Machine-learning estimates, not calculations

## HfO2 (P21/c, #14), Al_i diffusion, monoclinic, 1+ charge state
ML-predicted r2SCAN meta-GGA results
migration barrier: 2.61 eV